Crystal	Space group	Theory	Colour CIELAB (L*)
AgGe3Te4	Imm2, no. 44	ML-r2SCAN+rVV10	87.3